Properties predicted by machine learning for real and hypothetical materials (not simulated directly):

Task: estimate the ML-r²SCAN+rVV10 with HSE06 band edges result for ML platinum disulfide supported on aluminum (110) (remark: this method failed a lab check).
Answer: electron barrier 0.97 eV